Task: estimate the ML-r2SCAN+rVV10 result for Im-3m Na(110) on C2/m AlNbO4(001) (remark: this method failed a lab check).
Answer: work of interfacial separation 0.6 J/m²